These calculated values have been blurred a little, so none is exact

Formula, Space group, Case, Method, Remark, Result
α-quartz silica, -, "interstitial Br (Br_i) diffusion, q=+1", approximate r2SCAN, -, migration energy barrier along the [0 0 1] direction 0.53 eV
monoclinic IGZO, P2/m, "Va_Ga-W_In complex, an ordered alloy", approximate HSE06, W_In–v_Ga(0) can rearrange into a lower defect; W_In–v_Ga can rearrange into a lower defect; W_In(+3) may not be converged; the host may rearrange around v_Ga(0); v_Ga can rearrange into a lower defect, "E_b (Fermi level in the middle of the gap, energy released on pairing) 2.46 eV"
h-boron nitride, -, B_N-B_N complex, approximate HSE06, -, (−1/−2) double acceptor level above the valence band 4.84 eV
cubic scandia, Ia-3, Si_Sc-N_O complex, approximate HSE06, -, "E_b (N_O^+3 + Si_Sc^+1 → (N_O-Si_Sc)^+4, energy released on pairing) 0.96 eV"